| formula | theory | remark | density [g/cm3] |
|---|---|---|---|
| Sn₉Ge₁₇Te₇₄ glass | ML-r2SCAN+rVV10 | a learned potential made the glass | 5.64 |
| 25.8Ta₂O₅·50.3SiO₂·23.9HfO₂ glass | ML-r2SCAN+rVV10 | a learned potential made the glass | 5.63 |
| non-crystalline Zr₇₃Nb₂₇ | ML-DFT-r2SCAN | a learned potential made the glass | 6.96 |
| amorphous Si56Mg44 oxynitride with 13% N | ML-r2SCAN+rVV10 | a learned potential made the glass | 2.78 |
| Pb₉Ge₁₃Te₇₈ glass | ML-r2SCAN+rVV10 | a learned potential made the glass | 5.77 |
| As₃Te₄Se₉₃ glass | ML-r2SCAN+rVV10 | a learned potential made the glass | 4.27 |
| Ga₁₃Sb₃₂Te₅₅ glass | ML-r2SCAN+rVV10 | a learned potential made the glass | 5.68 |
| Ge₉As₁₄Se₇₇ glass | ML-r2SCAN+rVV10 | a learned potential made the glass | 4.26 |
| amorphous Ta69Ti23Nb8 oxide | ML-r2SCAN+rVV10 | a learned potential made the glass | 6.62 |
| La₂₀Sb₃₆Te₄₄ glass | ML-r2SCAN+rVV10 | a learned potential made the glass | 5.96 |
| Ga₅Se₃₅S₆₀ glass | ML-r2SCAN+rVV10 | a learned potential made the glass | 2.93 |
| (TeO₂)₀.₄₈(ZrO₂)₀.₄₁(TiO₂)₀.₁₁ glass | ML-r2SCAN+rVV10 | a learned potential made the glass | 5.18 |